Machine-learning estimates, not calculations

When the Na_Si substitutional defect as a nearest neighbour of N occupying one C site in 4H-SiC [P63mc] is calculated with ML-predicted HSE06 (remark: shallow levels aren't counted), the (-1/-2) level measured from the valence band maximum is 1.6 eV.

We ran ML-HSE06 on P substituting for Hf paired with a single Ba atom replacing Hf at nearest-neighbour distance in baddeleyite-type HfO2 (remark: shallow levels aren't counted) and found that its transition level above valence band (+2/+1) is 0.5 eV.